Estimates, from a fitted model

Columns: ML-estimated incompressibility [GPa]; ML-estimated linear thermal expansivity [10⁻⁶/K]
Si0.27Ge0.73: 81, 5.3
YSb12Os4: 110, 9.5
TeBr2F14: 12.6, 35.0
ErGa10.39Cu1.61: 79, 17.2
AlAg9Se6: 53, 17.5
Zn(RuSb3)4: 103, 10.1
Lu3Co6Sn4Pd: 130, 12.3
Ag0.15Mo0.85: 238, 7.1